Predictions of a model fitted to DFT for known or invented materials (not calculations).

## amorphous Sn67In22Hg11 oxide
ML-r2SCAN+rVV10 results
remark: a learned potential made the glass
density: 6.8 g/cm3

## amorphous Ti0.62B0.38O0.89N0.62
ML-r2SCAN+rVV10 results
remark: a learned potential made the glass
density: 3.5 g/cm3

## amorphous Ga44Zn29Sn27 oxide
ML-r2SCAN+rVV10 results
remark: a learned potential made the glass
density: 5.8 g/cm3

## amorphous (SiO2)0.806(ZrO2)0.173(P2O5)0.02
ML-r2SCAN+rVV10 results
remark: a learned potential made the glass
density: 2.7 g/cm3

## amorphous (In2O3)0.304(Al2O3)0.296(ZnO)0.24(SnO2)0.16
ML-r2SCAN+rVV10 results
remark: a learned potential made the glass
density: 5.4 g/cm3

## amorphous (B2O3)0.527(SiO2)0.29(TeO2)0.183
ML-r2SCAN+rVV10 results
remark: a learned potential made the glass
density: 2.5 g/cm3

## amorphous Te75As25
ML-r2SCAN+rVV10 results
remark: a learned potential made the glass
density: 5.5 g/cm3

## amorphous W26Ni35P32B7
ML-DFT (r2SCAN) results
remark: a learned potential made the glass
density: 10.3 g/cm3

## amorphous Ni64Ti36 oxide
ML-r2SCAN+rVV10 results
remark: a learned potential made the glass
density: 4.9 g/cm3

## amorphous Sn7Sb18Te7Se68 (at.%)
ML-r2SCAN+rVV10 results
remark: a learned potential made the glass
density: 5.0 g/cm3

## amorphous (La2O3)0.311(Al2O3)0.227(TiO2)0.319(Y2O3)0.143
ML-r2SCAN+rVV10 results
remark: a learned potential made the glass
density: 5.0 g/cm3

## amorphous Te0.88Al0.12O0.25N1.13
ML-r2SCAN+rVV10 results
remark: a learned potential made the glass
density: 4.9 g/cm3

## amorphous Fe66Ta3B31 (at.%)
ML-DFT (r2SCAN) results
remark: a learned potential made the glass
density: 7.7 g/cm3

## amorphous In11Zr5As45Te39 (at.%)
ML-r2SCAN+rVV10 results
remark: a learned potential made the glass
density: 5.4 g/cm3

## amorphous Bi29Ag18In5Te48 (at.%)
ML-r2SCAN+rVV10 results
remark: a learned potential made the glass
density: 7.2 g/cm3

## amorphous Co44Zr16B40 (at.%)
ML-DFT (r2SCAN) results
remark: a learned potential made the glass
density: 7.3 g/cm3

## amorphous (HfO2)0.527(SiO2)0.374(Al2O3)0.099
ML-r2SCAN+rVV10 results
remark: a learned potential made the glass
density: 5.9 g/cm3

## amorphous (ZrO2)0.57(HfO2)0.313(Al2O3)0.117
ML-r2SCAN+rVV10 results
remark: a learned potential made the glass
density: 6.3 g/cm3

## amorphous (TiO2)0.715(SiO2)0.166(GeO2)0.083(La2O3)0.036
ML-r2SCAN+rVV10 results
remark: a learned potential made the glass
density: 3.9 g/cm3

## amorphous (ZrO2)0.746(TiO2)0.173(Al2O3)0.081
ML-r2SCAN+rVV10 results
remark: a learned potential made the glass
density: 5.0 g/cm3

## amorphous (SnO2)0.548(SiO2)0.237(In2O3)0.075(WO3)0.14
ML-r2SCAN+rVV10 results
remark: a learned potential made the glass
density: 5.7 g/cm3

## amorphous (TiO2)0.613(Nb2O5)0.156(ZrO2)0.231
ML-r2SCAN+rVV10 results
remark: a learned potential made the glass
density: 4.5 g/cm3

## amorphous Ta16Te75Se9 (at.%)
ML-r2SCAN+rVV10 results
remark: a learned potential made the glass
density: 6.1 g/cm3

## amorphous (La2O3)0.55(Ta2O5)0.45
ML-r2SCAN+rVV10 results
remark: a learned potential made the glass
density: 7.2 g/cm3